Estimated by a model fitted to DFT

estimated r2SCAN+rVV10 predicts that a cubic ZrRu(110)/hexagonal Mg(0001) stack has an ideal work of separation of 2.36 J/m^2.